Estimated by a model fitted to DFT

| formula | space group | system | theory | result |
|---|---|---|---|---|
| α-Al2O3 | - | complex of one Na atom in an interstitial position and an interstitial O atom at nearest-neighbour separation | estimated HSE06 | stabilization energy of the pair in Na_i(+1) + O_i(-2) → Na_i–O_i(-1) 1.4 eV |
| HfO2 | Pca21 | O-site Br with an adjacent O vacancy carrying total charge +1, polar orthorhombic | ML-predicted HSE06 | migration barrier 2.97 eV |
| SiC | - | +1 state of Zn_Si bound to a nearest-neighbour Si vacancy, 3C | ML-estimated r2SCAN | rate-limiting migration barrier 4.18 eV |
| wurtzite GaN | - | Li_i defect as a nearest neighbour of substitutional Si on the N site | estimated HSE06 | binding energy (positive if they attract) (Fermi level at mid-gap) 0.75 eV |